monoclinic BaBiO3(10-1) grown on ferroelectric orthorhombic HfO2(100) was studied in ML-r2SCAN+rVV10 with HSE06 band edges, where its ΔE_v (BaBiO3 relative to HfO2) equals 2.00 eV.
amorphous GeSbSe (atomic ratio Ge:Sb:Se = 17:12:71) was studied in ML-r2SCAN (remark: a learned potential made the glass), where its DC dielectric constant equals 11.4.
Mg2Zn6TeS7 [R-3] was studied in ML-r2SCAN and HSE06, where its total (electronic + ionic) dielectric constant equals 8.4.
DyAgIn [P-62m, no. 189] was studied in ML-r2SCAN, where its intrinsic resistivity at 300 K equals 34.8 uOhm cm.
the CrRe2Ir3O13(10-11) surface [R3, no. 146] was studied in ML-r2SCAN, where its WF equals 5.72 eV.
Within ML-r2SCAN+rVV10, amorphous W59Cu41 oxide (remark: a learned potential made the glass) is found to have a formation energy per atom of -2.03 eV atom⁻¹.
Within ML-r2SCAN, the Mo8O15(011) surface [Pmm2, no. 25] is found to have a WF of 4.85 eV.
Within ML-r2SCAN+rVV10, Ni in dilute solid solution in phosphorus (P) [R-3m, no. 166] is found to have a heat of solution ΔH_sol from the pure element of 0.43 eV.